Estimates from a network trained on simulations for materials that may not exist (not first-principles results).

| crystal | space group | method | average electron effective mass [mₑ] |
|---|---|---|---|
| C₉H₈BrN₃O | P-1 | ML-r²SCAN+rVV10 | 6.0 |
| RbMn₂Br₅ | I4/mcm | ML-r²SCAN+rVV10 | 2.52 |
| Mg10(CN2)9BrCl | P-3m1 | ML-r²SCAN+rVV10 | 0.99 |
| KNbO₂F₂ | Cm | ML-r²SCAN | 1.08 |
| TlIn₂F₉ | R-3m | ML-r²SCAN | 0.52 |
| Cs₂HgSe₂ | Cmmm | ML-r²SCAN+rVV10 | 0.55 |
| KGe₃H₄I₂N₅ | I4₁/amd | ML-r²SCAN | 0.38 |
| C₁₀H₂₆Cl₂Hf₆NiO₈ | P-1 | ML-r²SCAN+rVV10 | 13.8 |
| Ni15Ti4O24 | Cm | ML-r²SCAN | 7.5 |
| Er₂S₃ (erbium(III) sulfide) | Pnma | ML-r²SCAN | 0.44 |
| Na2LiCe3S6 | C2/m | ML-r²SCAN | 1.83 |
| Li₄NiSbO₆ | C2 | ML-r²SCAN+U | 6.2 |
| Cu₂SnPS₄F | Cmc2₁ | ML-r²SCAN+rVV10 | 0.71 |
| Cs₉Rb₁₂Na₃BiI₂₇ | R-3m | ML-r²SCAN+rVV10 | 1.14 |
| C₂₈H₂₆N₂Te₂ | P-1 | ML-r²SCAN+rVV10 | 4.2 |
| Ba₂CdNpO₆ | P2₁/c | ML-r²SCAN | 15.5 |
| Al₂RaSe₄ | I4/m | ML-r²SCAN+rVV10 | 0.39 |
| YNbO₄ (yttrium niobate) | C2/c | ML-r²SCAN | 1.97 |
| Zr₆Ti₂GeO₁₈ | P-1 | ML-HSE06 with spin-orbit coupling where it matters, over all directions | 5.9 |
| CaLuO₃ | P4/mbm | ML-r²SCAN+U | 2.01 |
| C₄H₁₂N₄O₇Zn | P-1 | ML-r²SCAN+rVV10 | 11.7 |
| NiZrO3 | R-3 | ML-HSE06 with spin-orbit coupling where it matters, over all directions | 5.5 |
| TiRuC4Cl4O4 | Pc | ML-r²SCAN+U | 13.1 |
| C₁₃H₁₄BrNO₃ | C2 | ML-r²SCAN | 6.9 |
| Sc₂(SeO₃)₃ (scandium selenite) | P2₁/c | ML-r²SCAN | 3.5 |
| TeSeO₄ | Pmmn | ML-r²SCAN, without spin-orbit coupling, over all directions | 0.94 |
| Cs5U2FeCl15 | Cm | ML-r²SCAN+U+rVV10 | 18.9 |
| BiCrO₃ (bismuth chromite) | Pnma | ML-r²SCAN+U | 0.70 |
| Sr₃SbP | Pnma | ML-r²SCAN+rVV10 | 0.31 |
| LaAuRuO₄ | Pbam | ML-r²SCAN | 4.4 |
| KAl₆In₃BrCl₂₁ | P6₃/mcm | ML-r²SCAN+rVV10 | 2.67 |
| C₇H₄Zn₃ | C2/c | ML-r²SCAN+rVV10 | 1.17 |